Estimated by a model fitted to DFT

{"formula": "P-62m TaN(10-10) on P63/mmc InGaO3(0001)", "xc": "ML-r²SCAN+rVV10", "remark": "this method failed a lab check: work of separation", "work of separation (WoS) [J m-2]": 2.7}
{"formula": "P63/mmc Mg(0001) on Pm-3m YZn(111)", "xc": "ML-r²SCAN+rVV10", "work of separation (WoS) [J m-2]": 1.8}
{"formula": "Os(10-11) [P6_3/mmc] grown on PtGe(001) [Pnma]", "xc": "ML-r²SCAN+rVV10", "work of separation (WoS) [J m-2]": 3.9}
{"formula": "YScO3(110) [Pnma] grown on ScAl3N4(010) [Cm] [wurtzite (11-20)]", "xc": "ML-r²SCAN+rVV10", "work of separation (WoS) [J m-2]": 2.6}
{"formula": "Fd-3m LiGa(111) on Pm-3m Sc3InN(111)", "xc": "ML-r²SCAN+rVV10", "work of separation (WoS) [J m-2]": 1.6}
{"formula": "Im-3m Li(100) on Pm-3m CoAl(100)", "xc": "ML-r²SCAN+rVV10", "work of separation (WoS) [J m-2]": 2.9}
{"formula": "Zr3AlN(001) [Cmcm] grown on LiO(10-12) [P6_3/mmc]", "xc": "ML-r²SCAN+rVV10", "remark": "this method failed a lab check: work of separation", "work of separation (WoS) [J m-2]": 6.9}
{"formula": "SiO2(10-10) [P3_221] grown on GdAlO3(001) [Pnma]", "xc": "ML-r²SCAN+rVV10", "work of separation (WoS) [J m-2]": 3.2}
{"formula": "MgGeN2(100) [Pna2_1] grown on MgCN2(01-12) [R-3m]", "xc": "ML-r²SCAN+rVV10", "work of separation (WoS) [J m-2]": 1.7}
{"formula": "TaB(010) [Cmcm] grown on SiTe2(0001) [P-3m1]", "xc": "ML-r²SCAN+rVV10", "work of separation (WoS) [J m-2]": 3.5}
{"formula": "I4/m Ti5Te4(110) on P63/mmc Co(10-11)", "xc": "ML-r²SCAN+rVV10", "work of separation (WoS) [J m-2]": 2.1}
{"formula": "NaF(100) [Fm-3m] grown on GeAsSe(001) [Pnna]", "xc": "ML-r²SCAN+rVV10", "work of separation (WoS) [J m-2]": 0.2}
{"formula": "Nb3Au(100) [Pm-3n] grown on Ca3Ti2O7(100) [Cmc2_1]", "xc": "ML-r²SCAN+rVV10", "remark": "this method failed a lab check: work of separation", "work of separation (WoS) [J m-2]": 2}
{"formula": "LiOH(001) [P4/nmm] grown on BeTe(110) [F-43m]", "xc": "ML-r²SCAN+rVV10", "work of separation (WoS) [J m-2]": 0.2}
{"formula": "Ir(111) [Fm-3m] grown on La10Si8O3(10-10) [P6/mmm]", "xc": "ML-r²SCAN+rVV10", "work of separation (WoS) [J m-2]": 3.9}
{"formula": "TiN(001) on a VC(001) substrate", "xc": "ML-r²SCAN+rVV10", "remark": "this method has passed no lab check, and failed one on pairs that react", "interfacial cleavage energy [J m-2]": 1.5}